According to ML-hybrid DFT (HSE06), substitutional N on the O site in Ga(IO$_3$)$_3$ (gallium iodate) [P6$_3$] (remark: further charges may be stable) has a (−1/0) CTL above the VBM of 2.13 eV.